These calculated values have been blurred a little, so none is exact

compound  case  method  remark  transition level above valence band (+2/+1) [eV]
m-HfO$_2$  complex of a N dopant on an O site and a La dopant on a Hf site  approximate HSE06  La_Hf–N_O(+2) has rearranged away from the named sites; the host may rearrange around La_Hf–N_O(+2); La_Hf–N_O(+1) has rearranged away from the named sites; the host may rearrange around La_Hf–N_O(+1)  1.42